Estimates for ideal, clean interfaces

According to ML-r2SCAN+rVV10, P6322 Ni3N(10-11) on Pmmn RuB2(001) has a W_sep of 5.01 J/m2. At the ML-r2SCAN+rVV10 level, Fm-3m LaMg3 (110) on an Immm Na2PtO2 (011) substrate (remark: this method failed a lab check: work of separation) shows a W_sep of 1.01 J/m2. According to ML-r2SCAN+rVV10, Pm-3m SrHg (100) on a Pbcn Rh2S3 (100) substrate (remark: this method failed a lab check: work of separation) has a W_sep of 2.71 J/m2. According to ML-r2SCAN+rVV10, Hf (0001) deposited on Sc-terminated ScB2 (11−21) (remark: this method has passed no lab check, and failed one on pairs that react) has a W_sep of 2.68 J/m2. At the ML-r2SCAN+rVV10 level, P4/mmm BaNb4O6 (100) on an I4_1/amd Mo2N (001) substrate shows a W_sep of 4.68 J/m2. According to ML-r2SCAN+rVV10, P4/mmm MnPd(101) on Pbam Ru5Si3(110) has a W_sep of 4.01 J/m2. At the ML-r2SCAN+rVV10 level, CuZn (110) deposited on WO3 (010) (remark: this method failed a lab check: a work of adhesion's change between two substrates) shows a W_sep of 0.84 J/m2. According to ML-r2SCAN+rVV10, I4/mcm KInTe2 (211) on a Fm-3m KCl (100) substrate has a W_sep of 0.23 J/m2. At the ML-r2SCAN+rVV10 level, Pm-3m Ni3Si (111) on a P3_121 AlAsO4 (0001) substrate (remark: this method failed a lab check: work of separation) shows a W_sep of 1.03 J/m2. According to ML-r2SCAN+rVV10, P4/nmm ZrSiSe (001) on a Pnma Ni2Ge (100) substrate has a W_sep of 1.26 J/m2. At the ML-r2SCAN+rVV10 level, P4/mbm V3B2(100) on I41md NbP(001) shows a W_sep of 4.85 J/m2. According to ML-r2SCAN+rVV10, Pm-3m BaNbO3 (100) on an I4_1md NbP (101) substrate has a W_sep of 2.08 J/m2. According to ML-r2SCAN+rVV10, Pm-3m ZrRu (100) on a Pm-3m ScAl3 (100) substrate has a W_sep of 4.76 J/m2. According to ML-r2SCAN+rVV10, I4/mcm CuAl2 (110) on a R-3m Sb (01-15) substrate has a W_sep of 1.05 J/m2. At the ML-r2SCAN+rVV10 level, I4_1/amd WB (001) on a R-3m MoB2 (10-14) substrate shows a W_sep of 3.62 J/m2. At the ML-r2SCAN+rVV10 level, Fm-3m Ag (110) on a Pnma CaSnO3 (001) substrate (remark: this method failed a lab check: work of separation) shows a W_sep of 1.1 J/m2. At the ML-r2SCAN+rVV10 level, Immm V3B4 (112) on an I-4 BPO4 (100) substrate (remark: this method failed a lab check: work of separation) shows a W_sep of 0.79 J/m2. At the ML-r2SCAN+rVV10 level, R32 Ni3S2 (01-12) on an I4/m Zr5Te4 (100) substrate shows a W_sep of 1.92 J/m2. According to ML-r2SCAN+rVV10, P-3m1 ZrTe2(0001) on F-43m ZnS(110) (remark: this method failed a lab check: work of separation) has a W_sep of 0.21 J/m2. At the ML-r2SCAN+rVV10 level, P6/mmm LaGa2 (0001) on a Pm-3m CuAu3 (111) substrate shows a W_sep of 2.71 J/m2. According to ML-r2SCAN+rVV10, P6/mmm LaGa2 (10-12) on a Fm-3m Pt (100) substrate has a W_sep of 4.32 J/m2. According to ML-r2SCAN+rVV10, Im-3m W (110) on a Cmcm FeAl6 (111) substrate has a W_sep of 4.16 J/m2. At the ML-r2SCAN+rVV10 level, Fm-3m Ag(110) on P63/mmc Cr2AlC(10-10) shows a W_sep of 1.74 J/m2. According to ML-r2SCAN+rVV10, P-6m2 NbN (10-10) on an I4_1/amd HfSiO4 (110) substrate (remark: this method failed a lab check: work of separation) has a W_sep of 1.37 J/m2. According to ML-r2SCAN+rVV10, R-3c Zr3O (10-11) on a Pmmn TaNi3 (010) substrate has a W_sep of 4.48 J/m2. At the ML-r2SCAN+rVV10 level, Pm-3m CoGa(110) on R-3m Pt2Te3(0001) shows a W_sep of 0.99 J/m2. At the ML-r2SCAN+rVV10 level, R-3m NaRhO2 (0001) on a F-43m ZnS (110) substrate shows a W_sep of 0.59 J/m2. At the ML-r2SCAN+rVV10 level, Cmcm Gd3NbO7(100) on Cmcm SnSe(010) shows a W_sep of 0.68 J/m2. According to ML-r2SCAN+rVV10, Im-3m Ra(110) on Fd-3m Ca2Nb2O7(110) (remark: this method failed a lab check: work of separation) has a W_sep of 1.07 J/m2. At the ML-r2SCAN+rVV10 level, R-3m RbDyO2 (10-14) on a Pnma Ca2Si (011) substrate shows a W_sep of 1.02 J/m2. At the ML-r2SCAN+rVV10 level, P6/mmm HfB2 (10-11) on a Cmcm BaPdS2 (110) substrate (remark: this method failed a lab check: work of separation) shows a W_sep of 1.43 J/m2. According to ML-r2SCAN+rVV10, Pnma TiSi (210) on an Im-3m Li (100) substrate has a W_sep of 1.58 J/m2.